Estimates, from a fitted model

# ML-estimated volume per atom [Å³]; ML-estimated formation enthalpy [eV/atom]; ML-estimated melting point [kelvins]; ML-estimated bulk modulus [GPa]
AgBa4Br3Co8Ga2O18 (P42nm, no. 102) = 15.25, -1.75, 1500, 82
FeSnIr2 = 15.08, -0.19, 1600, 230
As2CoO7Sb2 = 14.84, -1.37, 910, 43.8
Ca2CuO6Se = 12.76, -2.01, 1400, 89
Cd2AsI = 31.8, -0.39, 1000, 32.8
Cs2Pd = 42.5, -0.11, 630, 12.4
Co2P3H17C4O9F2 = 9.05, -0.99, 530, 27.7
Bi2Nd2O9 = 14.14, -2.12, 1700, 131
ORb3S3V = 28.8, -1.56, 940, 19.5
CoFeLa3S7 (P63, no. 173) = 21.9, -1.80, 1600, 65
CsO8Ti3 = 13.84, -2.96, 1600, 104
Cl7GaSe = 28.8, -0.83, 350, 8.9
Mo2Si = 14.34, -0.37, 2400, 245
CuLa2O12S4 = 14.03, -2.11, 1000, 47.2
CdMnPt2 = 15.86, -0.48, 1600, 163
Mg0.9In0.1O = 9.67, -2.94, 2500, 155